Estimated by a model fitted to DFT

HfO2 [Pca21], Be substituting for Hf paired with a W atom occupying a Hf site by ML-estimated HSE06 → neutral binding energy 4.97 eV
3C-SiC, Hf replacing a Si atom beside substitutional B on the C sublattice by ML-predicted HSE06 (remark: shallow levels aren't counted) → E(0/-1) − E_VBM 1.15 eV